Surrogate-model predictions for materials that may not exist

| Formula | Space group | Theory | Plasma energy [eV] |
|---|---|---|---|
| tetragonal BaRh<sub>4</sub>Sn<sub>6</sub> | I-42m | ML-r2SCAN meta-GGA | 2.66 |
| tetragonal Y<sub>2</sub>PdZn | P4/mmm | ML-r2SCAN meta-GGA | 4.70 |